ML-DFT (r2SCAN) gives ordered Mo2.25W0.75Pt (space group P2/m) a shear elastic modulus of 122 GPa.

ML-r2SCAN+rVV10 with HSE06 band edges gives NiAl(110) on YOF(0001) (rhombohedral oxyfluoride structure) an electron barrier height of 2.77 eV.